Estimates, from a fitted model

Table. ML-estimated band gap [eV].
NaInGeS3.92Te0.08 2.91
NbFeCo₂O₆ 1.73
CaO₉Ta₂Y₂ 4.68
CrCuAs₂H₂S₈ (P2₁/c, monoclinic) 1.15
Al₀.₅₈In₀.₄₂N 3.15
BiCoLa₄S₉ 1.31
BaLaCuSe3 2.09
ReAgScO₄ 1.74
Al₃O₇V 3.74
NaSbSe₀.₂S₁.₈ 1.69
Ag₃Ga₃K₄Se₅S₃ 2.32
BaZnSn₂N₄ 1.68
SrGa2SiTe6 1.27
Fe₂HoGdO₆ 1.98
Cu₃Fe₀.₉₂Cr₀.₀₈S₄ (I4̄2m, tetragonal) 0.69
VO₃ 1.83
Fe1.52Ti0.48O3 1.88
MgAs₂WO₇ 3.61
Cu₂P₄PbO₁₄ 2.49
Sr₂Ni₀.₈₃Cu₀.₁₇TeS₆ 1.34
PdTa₂O₆ 2.14
Ag₂GdSbAs₂S₈ 1.62
MnSm₃K₉Te₁₀ 1.94
Cd₂NaSbS₁₀ 2.29
Sn₀.₉₅Ge₀.₀₅Se (Pnma, orthorhombic) 0.87
Co0.91Zn0.09O 2.97
YSbO₄ 4.29
Ge2O8PTl 3.49
MoNbCsO₆ 3.27
SnSe₀.₀₃S₀.₉₇ 1.10
Mn0.1Fe0.9Se 0.83
SnCu₂SrO₄ 1.89